Approximate values from a learned model for possibly hypothetical materials.

Calculations on a-Si–Mg–Ti–O–N (30.7 at.% Si, 5.9 at.% Mg, 2.8 at.% Ti, 36.4 at.% O and 24.3 at.% N) with ML-DFT (r2SCAN) (remark: a learned potential made the glass) yield a formation energy of -2.12 eV/atom.